A fitted model's guesses (not first-principles results)

Within ML-HSE06+SOC, In0.5625Ga0.4375As0.3125Sb0.6875/Al0.1875Ga0.8125Sb on InAs(001) (remark: this method failed a lab check) is found to have an Ec(Al0.1875Ga0.8125Sb) - Ec(In0.5625Ga0.4375As0.3125Sb0.6875) of 0.58 eV.

bilayer MnTe3 was studied in ML-r²SCAN+rVV10 (remark: this method failed a lab check), where its ideal work of separation equals 0.439 J/m2.

Within ML-r2SCAN, CH5MnO4P (Pnma) is found to have an electronic part of the relative permittivity at the r²SCAN level of 2.61.

Within ML-r²SCAN+rVV10, La2Cs2SiSeBr6 (P-3m1) is found to have an incompressibility of 16.9 GPa.

Y3AsSi2 (P63/mcm) was studied in ML-r2SCAN, where its incompressibility equals 80 GPa.

The (11-1) surface of LaMoN3 (C2/c) was studied in ML-r2SCAN, where its E_vac − E_VBM equals 4.66 eV.

Co alloyed with La (T = 900 K) was studied in ML-r2SCAN, where its grain boundary segregation free energy equals -1.96 eV.

a (121)-oriented Al16Si8TeSe7 surface (I-4) was studied in ML-r²SCAN+rVV10, where its γ_surf equals 0.90 J/m2.